| crystal | symmetry | theory | result |
|---|---|---|---|
| PbHg3CdRa4Sn3O16 | P1 | ML-r2SCAN, without spin-orbit coupling, averaged at 300 K, over all directions | ⟨m_h*⟩ 1.7 m_0 |
| TaTiH₃O₅ | Cm, no. 8 | ML-r2SCAN+U+rVV10 | valence-band hole effective mass 3 m_0 |
| ZnSn(BO₃)₂ | P2₁/c, no. 14 | ML-r²SCAN | valence-band hole effective mass 3.2 m_0 |
| SnInGaO4 | Imma | ML-r2SCAN+U | valence-band hole effective mass 1.3 m_0 |
| MnAu₂F₁₂ | Pm-3m, no. 221 | ML-r2SCAN+rVV10 | valence-band hole effective mass 2.7 m_0 |
| Ba₂Zn₇F₁₈ | P-1, no. 2 | ML-r²SCAN | valence-band hole effective mass 9 m_0 |
| Th2InRbO6 | C2/c | ML-r²SCAN | valence-band hole effective mass 2.9 m_0 |
| Cu₃CdMnSbO₆ | P-6m2, no. 187 | ML-r2SCAN+U | valence-band hole effective mass 5 m_0 |
| CoGeS | Pbca | ML-r2SCAN+rVV10 | valence-band hole effective mass 0.7 m_0 |
| TlBSe₂S | Cc, no. 9 | ML-r2SCAN+rVV10 | valence-band hole effective mass 1.0 m_0 |
| Mo8H20Pd3N2O14P4 | P-1 | ML-r2SCAN+rVV10 | valence-band hole effective mass 8 m_0 |
| Na₂MgSiSe₄ | I-4, no. 82 | ML-r²SCAN | valence-band hole effective mass 1.5 m_0 |